# Values estimated by a neural network for known or invented materials (not simulated directly)

## amorphous P6Se62Te32
ML-r2SCAN+rVV10 results
remark: a learned potential made the glass
Young's modulus: 15.2 GPa

## TbNi6Ge4 [#187]
ML-DFT (r2SCAN) results
bulk modulus: 166 GPa

## a-Al2O3–Sn3Mn interface, with 4.5 interfacial O atoms per nm²
ML-DFT (r2SCAN) results
remark: a learned potential made the glass
unrelaxed work of separation: 1.84 J/m²

## amorphous germanium-arsenic-selenium (5 at.% Ge, 65 at.% As and 30 at.% Se)
ML-r2SCAN+D3 results
remark: a learned potential made the glass
estimated gap without tail states: 1.43 eV

## amorphous Zn70Si24In6 oxide
ML-r2SCAN+rVV10 results
remark: a learned potential made the glass
Young's modulus: 86 GPa

## Rb2HfSe3 [#63]
ML-r2SCAN+rVV10 results
energy of formation: -1.57 eV/atom

## amorphous gallium-germanium-arsenic-sulfur (15 at.% Ga, 12 at.% Ge, 26 at.% As and 47 at.% S)
ML-r2SCAN+D3 results
remark: a learned potential made the glass
formation energy: -0.29 eV/atom

## Ac2MgSnO6 [#14], V(Sn) defect, under the most favorable growth conditions for the defect
ML-r2SCAN with HSE06 band edges results
remark: further charges may be stable
formation energy with Fermi level in mid gap: 2.44 eV

## Mg6Co3Te2Mo2O22 [P21]
ML-DFT (r2SCAN) results
electronic permittivity: 4.29

## Sc2FePt3Si4 [P-4m2]
ML-DFT (r2SCAN) results
plasma frequency: 2.74 eV

## Ca4Ag2ZnIn [#166]
ML-DFT (r2SCAN) results
estimated band gap: 0.00 eV

## Ba5ScPt4 [#25]
ML-DFT (r2SCAN) results
bulk modulus: 30.8 GPa

## KMgAlBi2 [#14]
ML-DFT (r2SCAN) results
mean lattice thermal conductivity with one isotope of each element at 300 K by the Boltzmann equation in r2SCAN: 1.63 W/(m K)

## Ca3Cu2Al7 [#166], pair of Al_Cu and Cu_Al antisite defects, charge: 0
ML-DFT (r2SCAN) results
energy to exchange two nearby atoms: 0.48 eV

## Pd6Au5Sn [#71]
ML-DFT (PBEsol) results
bulk modulus: 178 GPa

## a-Zr26.4La8.3O65.3
ML-r2SCAN with HSE06's shift results
remark: a learned potential made the glass; this method failed a lab check
estimated Tauc gap: 5.17 eV

## Ca2Fe2OSe2F2 [#139]
ML-r2SCAN and HSE06 results
static permittivity: 16.6

## WPNiMn [#24]
ML-DFT (r2SCAN) results
energy of formation: -0.30 eV/atom

## YAlTe3 [C2/m]
ML-r2SCAN+rVV10 results
remark: without LO-TO splitting
top optical phonon: 353 cm-1

## GaSn5Al6 (010) surface [#65]
ML-DFT (r2SCAN) results
work function: 4.31 eV

## ordered Rb0.75Na0.25CuCl2F [#7]
ML-r2SCAN+rVV10 results
mean electron mass: 9.1 m_e

## a-Ba0.7Tm0.3O1.15/4H-SiC gate stack
ML-r2SCAN with hybrid band edges results
remark: a learned potential made the glass; this method failed a lab check; 4f levels left out
electron barrier: -0.32 eV

## MgSc8SiS10 [#2]
ML-DFT (r2SCAN) results
bulk modulus: 84 GPa

## ZrGa on CdSe(0001)
ML-DFT (r2SCAN) results
interface energy: -0.59 J/m²

## AgAl(HPO3)2 [#36], calculated at 300 K
ML-r2SCAN+U results
isotopically pure lattice thermal conductivity: 1.66 W/(m K)

## Rh5Co6 [#71]
ML-DFT (r2SCAN) results
plasma frequency: 5.19 eV

## a-Zr15.4Y12.9Si8.1Hf4O29.8N29.8
ML-DFT (r2SCAN) results
remark: a learned potential made the glass
static dielectric constant: 21.7

## PtSn2/ZnO(10-10) interface
ML-DFT (r2SCAN) results
interface energy: 1.01 J/m²

## Sr2InGe [Amm2]
ML-DFT (r2SCAN) results
bulk modulus: 36.1 GPa

## MgBiO3 [#14]
ML-hybrid DFT (HSE06) results
electronic permittivity: 5.10

## a-SiO2/(Ga,Hg)Ox/a-HfO2 (Ga:Hg = 50:50 in the interlayer)
ML-DFT (r2SCAN) results
remark: a learned potential made the glass; this method failed a lab check; the HfO2 is largely crystalline
threshold shift: -0.460 V

## Zr2Rh on H-terminated diamond(111)
ML-r2SCAN with HSE06 band edges results
remark: this method failed a lab check
electron barrier: 4.13 eV